{"formula": "Mg2GeSiN4", "sg": "P-1", "case": "Mg migration by the vacancy mechanism, charge: 2, path: the easiest", "xc": "ML-r²SCAN on a learned potential's paths", "migration barrier Em [eV]": 0.90}
{"formula": "BaPuVS₄", "sg": "P2₁/m", "xc": "ML-DFT-HSE06", "ε∞": 6.89}
{"formula": "Rb₂ReF₆", "sg": "P-3m1", "xc": "ML-PBEsol+U", "static relative permittivity": 6.30}
{"formula": "β-In0.25Ga1.75O3/β-AlIn0.25Ga0.75O3 on β-Al0.5Ga1.5O3(010)", "xc": "an ML model of a dielectric-dependent hybrid+SOC", "remark": "this method failed a lab check", "conduction band step from β-In₀.₂₅Ga₁.₇₅O₃ to β-AlIn₀.₂₅Ga₀.₇₅O₃ [eV]": 0.88}
{"formula": "AcGaB2O6", "sg": "C2/c", "case": "(001) surface, from the bulk band edges", "xc": "ML-DFT-r2SCAN", "ionization potential (IP) [eV]": 6.40}
{"formula": "P-3m1 La₂O₂S(01-11)/P6₃/mmc Lu(0001) interface, fit 2", "xc": "ML-r²SCAN+rVV10", "remark": "this method failed a lab check", "interface separation energy [J/m²]": 1.69}
{"formula": "Mg₄AlB₁₀", "sg": "P6/mmm", "case": "neutral Al vacancy, Al-rich growth conditions", "xc": "ML-DFT-r2SCAN", "energy of formation [eV]": 1.69}
{"formula": "In0.75Ga0.25As0.5625P0.4375/Zn0.3125Mg0.6875Se on InP(001)", "xc": "ML-HSE06+SOC", "remark": "this method failed a lab check", "valence band step from Zn₀.₃₁₂₅Mg₀.₆₈₇₅Se to In₀.₇₅Ga₀.₂₅As₀.₅₆₂₅P₀.₄₃₇₅ [eV]": 1.30}